Surrogate-model predictions

According to ML-estimated hybrid DFT (HSE06), the As–Sc complex (As_Cu–Sc_Cu) in cuprite (Cu2O) has a complex binding energy for As_Cu⁰ + Sc_Cu⁰ -> (As_Cu-Sc_Cu)⁰ (energy cost of separating the pair) of 0.43 eV.
At the ML-predicted hybrid DFT (HSE06) level, the Cr–Li complex (Cr_i–Li_i) in alpha-quartz SiO2 (space group P3_221, #154) shows a complex binding energy for Cr_i²⁺ + Li_i⁺ -> (Cr_i-Li_i)³⁺ (energy cost of separating the pair) of -1.65 eV.